According to ML-r2SCAN meta-GGA, the trigonal Cu₂SnSiS₄(011̄1) surface in P3₂21, #154 has a surface energy of 0.31 J/m2. At the ML-r2SCAN with hybrid band edges level, an amorphous Nb₀.₇Hf₀.₃O₂.₀₁N₀.₂₂/GaN stack (remark: a learned potential made the glass; this method failed a lab check) shows an electron barrier of 0.67 eV.